Q: What does ML-r²SCAN give for Ca6Al2ZnCd (Pc)?
A: The least unscreened plasma energy over polarisations is 1.65 eV.

Task: estimate the ML-r2SCAN+U+rVV10 result for Cs3LiMnFeBr6Cl3 (Cc).
Answer: distance to the next valence band of its spin 0.060 eV

Task: estimate the ML-r²SCAN result for LaMg5Ir2 (Immm).
Answer: interband ε2 (3 eV) 10.7

Q: What does ML-r²SCAN give for Pm2Ni (C2/m)?
A: The sunlight absorbed by an opaque piece is 40.1 %.

Q: What does ML-r²SCAN give for Cu2MgSnSe3S (Cc) (300 K)?
A: The isochoric heat capacity is 1.68 MJ/(m³ K).

Q: What does ML-r²SCAN give for Ga2Al2SiO8 (C2/m)?
A: The elastic constant (C11) is 327 GPa.

Task: estimate the ML-HSE06 result for Ca3Mn2O7 (I4/mmm).
Answer: estimated least direct gap 2.64 eV

Task: estimate the ML-HSE06 result for Cs2SnB2Se6 (P21/c).
Answer: estimated least direct gap with spin-orbit coupling 2.47 eV